Estimated by a model fitted to DFT

cubic LaTe(100) grown on cubic Ag2O(110) was studied in ML-estimated r²SCAN+rVV10 (remark: this method failed a lab check: work of separation), where its work per unit area to separate the interface into two free surfaces equals 3.18 J/m^2.
P63/mcm Zr5Si3(10-10) on Pnma PrScO3(001) was studied in ML-estimated r²SCAN+rVV10 (remark: this method failed a lab check: work of separation), where its work per unit area to separate the interface into two free surfaces equals 2.44 J/m^2.
Within ML-estimated r²SCAN+rVV10, hexagonal LaCu2(10-10) grown on cubic CoSi2(110) is found to have a work per unit area to separate the interface into two free surfaces of 3.14 J/m^2.
Within ML-estimated r²SCAN+rVV10, hexagonal Sc5Ge3(0001) grown on rhombohedral KYS2(0001) (remark: this method failed a lab check: work of separation) is found to have a work per unit area to separate the interface into two free surfaces of 0.9 J/m^2.
tetragonal Pt2Si(101) grown on cubic Mo3Si(100) was studied in ML-estimated r²SCAN+rVV10, where its work per unit area to separate the interface into two free surfaces equals 3.82 J/m^2.
Within ML-estimated r²SCAN+rVV10, D0a Cu3Al(021) grown on hexagonal YB2(10-10) is found to have a work per unit area to separate the interface into two free surfaces of 3.49 J/m^2.
Within ML-estimated r²SCAN+rVV10, I4/mcm Zr2Ni(211) on Fm-3m Rh(110) is found to have a work per unit area to separate the interface into two free surfaces of 5.72 J/m^2.
tetragonal NbTe4(100) grown on orthorhombic V3B4(001) was studied in ML-estimated r²SCAN+rVV10, where its work per unit area to separate the interface into two free surfaces equals 2.21 J/m^2.
P63/mmc Be(10-11) on Fm-3m TiN(100) was studied in ML-estimated r²SCAN+rVV10, where its work per unit area to separate the interface into two free surfaces equals 1.92 J/m^2.
Within ML-estimated r²SCAN+rVV10, monoclinic NbAs2(001) grown on monoclinic HgCdO2(11-1) (remark: this method failed a lab check: work of separation) is found to have a work per unit area to separate the interface into two free surfaces of 3.14 J/m^2.
P21/m ZrTe3(001) on Pnma Co2Si(101) was studied in ML-estimated r²SCAN+rVV10, where its work per unit area to separate the interface into two free surfaces equals 1.59 J/m^2.
Within ML-estimated r²SCAN+rVV10, tetragonal NbP(103) grown on rhombohedral HgIn(01-12) is found to have a work per unit area to separate the interface into two free surfaces of 1.31 J/m^2.
orthorhombic YSi(010) grown on orthorhombic Ni3B(010) was studied in ML-estimated r²SCAN+rVV10, where its work per unit area to separate the interface into two free surfaces equals 4.15 J/m^2.
Fm-3m InTe(111) on I41/a CaWO4(112) was studied in ML-estimated r²SCAN+rVV10 (remark: this method failed a lab check: work of separation), where its work per unit area to separate the interface into two free surfaces equals 0.45 J/m^2.
P63/mmc TiSe(10-10) on I4/mmm In(110) was studied in ML-estimated r²SCAN+rVV10, where its work per unit area to separate the interface into two free surfaces equals 0.84 J/m^2.
trigonal Ta2C(01-11) grown on orthorhombic Ti3B4(001) was studied in ML-estimated r²SCAN+rVV10, where its work per unit area to separate the interface into two free surfaces equals 4.08 J/m^2.